ML-r²SCAN+rVV10 predicts that triclinic CsTlTeBr₃Cl₃ [No. 2] has a highest LO phonon frequency at Γ of 285 cm⁻¹.
ML-r²SCAN+rVV10 gives InBrF10 [Cm] a highest LO phonon frequency at Γ of 743 cm⁻¹.
ML-r²SCAN predicts that Rb2KIrF6 [P-421c] has a highest LO phonon frequency at Γ of 549 cm⁻¹.
ML-r²SCAN+rVV10 predicts that rhombohedral Tl₃SbSe₃ [No. 160] has a highest LO phonon frequency at Γ of 214 cm⁻¹.
ML-r²SCAN gives monoclinic SrLuF₅ [No. 15] a highest LO phonon frequency at Γ of 511 cm⁻¹.
ML-r²SCAN gives AgSn7Rh7F45 [R3] a highest LO phonon frequency at Γ of 637 cm⁻¹.
ML-r²SCAN+U gives Ni2FeSbO6 [R3] a highest LO phonon frequency at Γ of 682 cm⁻¹.
ML-r²SCAN predicts that triclinic Cu₂SiHgTe₄W₃Se₆ [No. 1] has a highest LO phonon frequency at Γ of 406 cm⁻¹.
ML-r²SCAN predicts that CaFe2O4-type BaLa₂O₄ has a highest LO phonon frequency at Γ of 545 cm⁻¹.
ML-r²SCAN predicts that tetragonal Ba₃SrF₈ [No. 139] has a highest LO phonon frequency at Γ of 355 cm⁻¹.
ML-r²SCAN predicts that Ag2SnTeO6 [R3] has a highest LO phonon frequency at Γ of 674 cm⁻¹.
ML-r²SCAN gives monoclinic Rb₄Ba₄YUS₁₀ [No. 12] a highest LO phonon frequency at Γ of 296 cm⁻¹.
ML-r²SCAN+U gives Na8UV3F24 [P4/mmm] a highest LO phonon frequency at Γ of 645 cm⁻¹.
ML-r²SCAN gives triclinic Ba₃ScNb₅ZnO₁₈ [No. 1] a highest LO phonon frequency at Γ of 872 cm⁻¹.
ML-r²SCAN gives CaMnOS [Pnma] a highest LO phonon frequency at Γ of 613 cm⁻¹.
ML-r²SCAN+rVV10 predicts that orthorhombic SbF₇ [No. 62] has a highest LO phonon frequency at Γ of 818 cm⁻¹.